crystal; space group; case; theory; remark; result
Ag2MoO4; Fddd, No. 70; (103) surface plane, from the bulk band edges; ML-HSE06 hybrid DFT; -; ionization potential 6.97 eV
NaAgF3; P21/c; -; ML-r²SCAN+rVV10; -; shear modulus 18.8 GPa
CdGa2SnP4; I-42m; Cd migration by the vacancy mechanism, charge: 2, path: the easiest; ML-HSE06 on a learned potential's paths; -; migration barrier 1.67 eV
cubic Cs2TeBr6(100)/hexagonal Na3As(10-10) interface; -; -; ML-r²SCAN+rVV10; this method failed a lab check; work of separation 0.24 J/m²
Ga0.74Ge0.07As0.19 metallic glass; -; -; ML-r²SCAN+D3; a learned potential made the glass; estimated gap without tail states 1.64 eV
CaYbH2; P63/mmc; (20-21) surface; ML-r2SCAN meta-GGA; -; surface energy 0.74 J/m2
Sc2TiCO2; P6_3/mmc, No. 194; (0001) surface plane; ML-r2SCAN meta-GGA; -; work function 4.12 eV
CaAgCoF6; Pmmm; Co and Ag on each other's sites, charge: 0; ML-r²SCAN+U; -; energy to exchange two nearby atoms 0.77 eV
CaVPt; R3, No. 146; -; ML-r2SCAN meta-GGA; -; shear modulus 35.7 GPa
MgCrO4; I-4, No. 82; (120) surface plane; ML-r2SCAN meta-GGA; -; ionization potential 8.13 eV
VPd3 on Ga2AsP(110); -; -; ML-r²SCAN with HSE06 band edges; this method failed a lab check; electron barrier 1.12 eV
body-centered cubic Nb; -; single tin impurity atom; ML-r2SCAN meta-GGA; -; heat of solution from its element -0.80 eV
Ti3Cu4 on GaN(000-1); -; -; ML-r2SCAN meta-GGA; -; interface energy -0.23 J/m²
AgSrP; P4/nmm, No. 129; (110) surface plane; ML-r2SCAN meta-GGA; -; ionization potential 3.22 eV
TiAu3; I4/mmm, No. 139; (110) surface plane; ML-r2SCAN meta-GGA; -; work function 4.71 eV
Sr(111) bonded to BN(0001) (layered boron nitride type); -; -; ML-r²SCAN+rVV10; this method failed a lab check; work of separation 0.30 J/m²
TlVF6; C2/m, No. 12; -; ML-r2SCAN meta-GGA; -; electron effective mass 10.4 m_e
Ca6IrAu5; P-62m, No. 189; -; ML-r2SCAN meta-GGA; -; estimated band gap 0.00 eV
Ni3Pd4Au; I4/mmm; (103) surface; ML-RPBE; -; adsorption energy of O by RPBE 0.47 eV
a-Ge0.09Si0.16Te0.75; -; -; ML-r²SCAN+D3; a learned potential made the glass; estimated gap without tail states 1.08 eV
Mg3Ag2In3; P-62m, No. 189; -; ML-r2SCAN meta-GGA; -; formation energy -0.11 eV/atom
P-3m1 Ta2C(0001) on P-4m2 AlGaAs2(112) [zincblende (110)], fit 2; -; -; ML-r²SCAN+rVV10; this method failed a lab check; work of separation 3.00 J/m²
amorphous SiO2/HfO2 with an oxide layer of 75% Sn and 25% Ta; -; -; ML-r2SCAN meta-GGA; "a learned potential made the glass; this method failed a lab check; the HfO2 is largely crystalline"; threshold shift -0.092 V
Ba(110) bonded to rhombohedral trifluoride-structured AlF3(01−12); -; -; ML-r²SCAN+rVV10; this method failed a lab check; work of separation 1.14 J/m²
CsFeMoO5; P3_121, No. 152; -; ML-r2SCAN meta-GGA; -; mean linear thermal expansion at 300 K 16.9 ppm/K
Mg5Ga3; Cmmm, No. 65; -; ML-r2SCAN meta-GGA; -; plasma frequency 7.45 eV
Ta4Ti4In2Mo; P4/mmm, No. 123; -; ML-r2SCAN meta-GGA; -; estimated band gap 0.00 eV
SiGe (43.75% Ge)–GeSn (12.5% Sn) heterointerface, pseudomorphic on Si(001); -; -; ML-HSE06 + spin-orbit coupling; this method failed a lab check; hole barrier from the first layer into the second -0.86 eV
InAs; F-43m, No. 216; As self-interstitial; ML-HSE06 hybrid DFT; further charges may be stable; transition level above valence band (+1/0) 0.41 eV
CuNiMnTe3; P2_1/m, No. 11; -; ML-r²SCAN+rVV10; -; estimated band gap 0.00 eV
LiAl5O8; P-43m, No. 215; -; ML-r²SCAN+U; -; estimated band gap 6.14 eV
Y2AgCuO4; P-6m2, No. 187; -; ML-r²SCAN+rVV10; -; estimated band gap 2.38 eV